# Properties predicted by machine learning for known or invented materials (not first-principles results)

When a (10-10) slab of Mg₉Al₂Ga₄Te₆Se₁₂ (P6₃, hexagonal) is calculated with ML-RPBE, the O adsorption energy (RPBE) is 0.36 eV.

We ran ML-DD-RSH-CAM on an indium-on-magnesium antisite defect in Mg₂InSbN₄ (Pmn2₁, orthorhombic) (remark: further charges may be stable) and found that its transition level ε(+/0) measured from the VBM is 2.71 eV.

We ran ML-r2SCAN+rVV10 on Pt(100)/ML HfSe₂ and found that its unrelaxed W_sep is 1.46 J/m2.

We ran ML-r²SCAN on Sc6Co2Sn (Immm) and found that its predicted energy band gap is 0.00 eV.

When Rb₄HBr₂Cl (P2/m, monoclinic) is calculated with ML-r2SCAN+rVV10, the hole effective mass is 13.6 m_0.

When P-6m2 WN(10-10) on Fm-3m K2Se(111) is calculated with ML-r2SCAN+rVV10 with HSE06 band edges (remark: this method failed a lab check), the Schottky barrier Φn is 2.60 eV.

When ScAl₃Se₆ (P-31c, trigonal) is calculated with ML-HSEsol, the predicted energy band gap is 2.76 eV.

When Ta/La-doped Al₂O₃ glass (20 cation % Ta and 4 cation % La) is calculated with ML-r2SCAN+rVV10 (remark: a learned potential made the glass), the mass density is 4.75 g/cc.

We ran ML-r2SCAN+U on a (010) slab of PrCo₃O₆ (C2/m, monoclinic) and found that its surface energy γ is 1.71 J/m2.

We ran ML-r²SCAN on a Tc₃Ba gate on amorphous Al₂O₃ (remark: a learned potential made the glass; this method failed a lab check) and found that its effective work function is 3.29 eV.

We ran ML-r2SCAN, quasi-harmonic to first order on CuPd2 (Pnma) and found that its mean linear thermal expansion coefficient at 300 K from r2SCAN is 13.2 ×10⁻⁶ K⁻¹.

We ran ML-r²SCAN on Y₆Hf₃Fe₉Co₃Si₁₃ (P4/nmm, tetragonal) and found that its bulk modulus is 126 GPa.

We ran ML-r2SCANh on Na₂Mo₃Te₃O₁₆ (R3, rhombohedral) and found that its E_form is -1.71 eV per atom.

We ran ML-HSE06 on the (11-2) surface of GaTeSe (C2/m) (from the bulk band edges) and found that its ionisation energy is 5.33 eV.

When CuAlO(AsO₄) (P2₁/m, monoclinic) is calculated with ML-r2SCAN+U, the hole effective mass is 11.7 m_0.

When amorphous Al42Zr37K12B9 oxide is calculated with ML-r²SCAN (remark: a learned potential made the glass), the DC dielectric constant is 12.4.

When Bi₂GeSe₅ (Pnma, orthorhombic) (temperature: 300) is calculated with ML-r²SCAN, the average lattice thermal conductivity κL at 300 K without isotope scattering (Boltzmann transport equation, r2SCAN) is 0.64 W/mK.

We ran ML-r²SCAN on Ti₇Be₂SnGeO₂₀ (I222, orthorhombic) and found that its predicted energy band gap is 2.85 eV.

We ran ML-r2SCAN+rVV10 with HSE06 band edges on Y₃Ge₅(010)/AlInN₂(110) [wurtzite (10-10)], fit 2 (remark: this method failed a lab check) and found that its Schottky barrier Φn is 0.34 eV.

We ran ML-r2SCAN+rVV10 on CsMg₂ZnHgAs₃ (P1, triclinic) and found that its electron effective mass is 0.200 m_0.

When the zirconium–zinc anti-site defect pair in Zr₃Zn₄W₄O₂₀ (P1, triclinic) (charge: 0) is calculated with ML-r²SCAN, the energy required to interchange two atoms on nearby lattice sites is 0.54 eV.

We ran ML-r²SCAN on Sc3ZrZn2 (P4mm) and found that its E_form is -0.24 eV per atom.

When SrLaAlTiO6 (R3) is calculated with ML-HSE06, the predicted energy band gap is 4.64 eV.

We ran ML-HSE06 on a germanium vacancy in KGeSi₂As₃ (C2/m, monoclinic) (remark: further charges may be stable) and found that its transition level ε(0/−) measured from the VBM is 1.19 eV.

When gallium-tellurium-sulfur glass (19 at.% Ga, 65 at.% Te and 16 at.% S) is calculated with ML-r2SCAN+rVV10 (remark: a learned potential made the glass), the modulus of elasticity in tension is 23.1 GPa.

We ran ML-RPBE on the (10-12) surface of NiS (P63/mmc) and found that its O adsorption energy (RPBE) is 1.60 eV.

When the GaN–amorphous Ta₀.₈B₀.₂O₂.₃ interface is calculated with ML-r2SCAN with hybrid band edges (remark: a learned potential made the glass; this method failed a lab check), the electron barrier height is 1.34 eV.

We ran ML-r2SCAN with HSE06 band edges on ErSb in contact with SiGe(100) (remark: this method failed a lab check; 4f levels left out) and found that its Schottky barrier Φn is 0.46 eV.

We ran ML-r²SCAN on a (110) slab of Sn (Ia-3, cubic) and found that its surface energy γ is 0.51 J/m2.

When MgPtV₂O₈ (P6₃, hexagonal) is calculated with ML-r2SCAN+U+rVV10 (remark: without LO-TO splitting), the highest Γ-point phonon frequency is 965 cm^-1.

When InP₃ in contact with GaN(10-10) is calculated with ML-r2SCAN with HSE06 band edges (remark: this method failed a lab check), the Schottky barrier Φn is 0.77 eV.

We ran ML-r2SCAN with hybrid band edges on the ML MoTe₂–amorphous Hf₀.₆La₀.₄O₁.₈ interface (remark: a learned potential made the glass; this method failed a lab check) and found that its electron barrier height is 2.61 eV.